Values estimated by a neural network for materials that may not exist (not simulated directly)

Ru(O) alloy at 500 K / ML-r²SCAN / free energy of grain boundary segregation -1.48 eV